{"compound": "rhombohedral Bi(0001)/tetragonal Li₂CN₂(101) stack", "method": "ML-r2SCAN+rVV10", "remark": "this method failed a lab check", "work of separation [J/m²]": 0.25}
{"compound": "tetragonal TiAl(101)/trigonal PtSe₂(0001) stack", "method": "ML-r2SCAN+rVV10", "remark": "this method failed a lab check", "work of separation [J/m²]": 1.56}
{"compound": "4H-CdBr₂(0001) [4H polytype]/tetragonal AgAlS₂(101) stack", "method": "ML-r2SCAN+rVV10", "remark": "this method failed a lab check", "work of separation [J/m²]": 0.19}
{"compound": "hexagonal Ru(0001)/rhombohedral RbErS₂(0001) stack", "method": "ML-r2SCAN+rVV10", "remark": "this method failed a lab check", "work of separation [J/m²]": 0.41}
{"compound": "P-3m1 MgI2(0001) on I4/mmm Sr2TiO4(001)", "method": "ML-r2SCAN+rVV10", "remark": "this method failed a lab check", "work of separation [J/m²]": 0.27}
{"compound": "cubic SrS(100)/4H SiC(11-20) stack", "method": "ML-r2SCAN+rVV10", "remark": "this method failed a lab check", "work of separation [J/m²]": 0.95}
{"compound": "hexagonal MoS₂(0001)/rhombohedral RbDyO₂(0001) stack", "method": "ML-r2SCAN+rVV10", "remark": "this method failed a lab check", "work of separation [J/m²]": 0.35}
{"compound": "monoclinic Pt₆Si₅(001)/orthorhombic W₂C(010) stack", "method": "ML-r2SCAN+rVV10", "remark": "this method failed a lab check", "work of separation [J/m²]": 4.45}
{"compound": "cubic HoTl(110)/cubic ZnSe(110) stack", "method": "ML-r2SCAN+rVV10", "remark": "this method failed a lab check", "work of separation [J/m²]": 1.36}
{"compound": "cubic AgCl(100)/trigonal SnS₂(0001) stack, coincidence cell 2", "method": "ML-r2SCAN+rVV10", "remark": "this method failed a lab check", "work of separation [J/m²]": 0.38}
{"compound": "hexagonal Ti₂AlC(0001)/γ′-Cu₃Al(001) stack", "method": "ML-r2SCAN+rVV10", "remark": "this method failed a lab check", "work of separation [J/m²]": 4.07}
{"compound": "tetragonal CsAgO(110)/hexagonal CdSe(10-10) stack", "method": "ML-r2SCAN+rVV10", "remark": "this method failed a lab check", "work of separation [J/m²]": 0.45}
{"compound": "oP₁₀-CrB₄(100)/cubic Laves phase ScNi₂(110) stack", "method": "ML-r2SCAN+rVV10", "remark": "this method failed a lab check", "work of separation [J/m²]": 5.07}
{"compound": "tetragonal Hf₂Si(101)/orthorhombic InSbS₃(001) stack", "method": "ML-r2SCAN+rVV10", "remark": "this method failed a lab check", "work of separation [J/m²]": 2.20}
{"compound": "orthorhombic SnS(100)/trigonal SnSe₂(0001) stack", "method": "ML-r2SCAN+rVV10", "remark": "this method failed a lab check", "work of separation [J/m²]": 0.36}
{"compound": "orthorhombic NiSi(001)/orthorhombic Te₂SO₇(010) stack, coincidence cell 2", "method": "ML-r2SCAN+rVV10", "remark": "this method failed a lab check", "work of separation [J/m²]": 0.48}
{"compound": "bcc Na(110)/hexagonal BaAgSb(10-10) stack", "method": "ML-r2SCAN+rVV10", "remark": "this method failed a lab check", "work of separation [J/m²]": 0.68}
{"compound": "β-PbF₂(111)/pyrochlore Lu₂Sn₂O₇(110) stack", "method": "ML-r2SCAN+rVV10", "remark": "this method failed a lab check", "work of separation [J/m²]": 0.98}
{"compound": "cubic Xe(100)/tetragonal MoSi₂(001) stack", "method": "ML-r2SCAN+rVV10", "remark": "this method failed a lab check", "work of separation [J/m²]": 0.19}
{"compound": "tetragonal Nb₅Si₃(100)/tetragonal SrO₂(001) stack", "method": "ML-r2SCAN+rVV10", "remark": "this method failed a lab check", "work of separation [J/m²]": 6.06}
{"compound": "P-3m1 Nd2O2S(01-11) on I-42m Zr3GeO8(101)", "method": "ML-r2SCAN+rVV10", "remark": "this method failed a lab check", "work of separation [J/m²]": 1.55}
{"compound": "orthorhombic BaPd(010)/antiperovskite Sr₃BiN(110) stack", "method": "ML-r2SCAN+rVV10", "remark": "this method failed a lab check", "work of separation [J/m²]": 0.67}
{"compound": "P21/m ZrS3(001) on I-42d CuGaSe2(110)", "method": "ML-r2SCAN+rVV10", "remark": "this method failed a lab check", "work of separation [J/m²]": 0.26}
{"compound": "orthorhombic BaAu₂P₄(001)/hexagonal Hf₂S(0001) stack", "method": "ML-r2SCAN+rVV10", "remark": "this method failed a lab check", "work of separation [J/m²]": 3.53}
{"compound": "cubic TiC(100)/monoclinic Ag₂ZnSiO₄(010) stack", "method": "ML-r2SCAN+rVV10", "remark": "this method failed a lab check", "work of separation [J/m²]": 1.47}
{"compound": "bcc Na(110)/orthorhombic RuGa₂(001) stack", "method": "ML-r2SCAN+rVV10", "remark": "this method failed a lab check", "work of separation [J/m²]": 1.32}
{"compound": "R3m NiS(11-20) on F-43m TiPtGe(100)", "method": "ML-r2SCAN+rVV10", "remark": "this method failed a lab check", "work of separation [J/m²]": 2.32}
{"compound": "P31c Si3N4(10-10) on Fm-3m Ir2P(110)", "method": "ML-r2SCAN+rVV10", "remark": "this method failed a lab check", "work of separation [J/m²]": 2.49}
{"compound": "tetragonal SnF₄(001)/orthorhombic CaSc₂O₄(001) stack", "method": "ML-r2SCAN+rVV10", "remark": "this method failed a lab check", "work of separation [J/m²]": 0.90}
{"compound": "Fd-3m YNi2(111) on Pm-3m ScPt(111), fit 2", "method": "ML-r2SCAN+rVV10", "remark": "this method failed a lab check", "work of separation [J/m²]": 3.25}
{"compound": "Pm-3m KZnF3(110) on P-6m2 TaN(10-10)", "method": "ML-r2SCAN+rVV10", "remark": "this method failed a lab check", "work of separation [J/m²]": 0.85}
{"compound": "Fm-3m Au(110) on R-3m RbHoSe2(11-20), fit 4", "method": "ML-r2SCAN+rVV10", "remark": "this method failed a lab check", "work of separation [J/m²]": 1.08}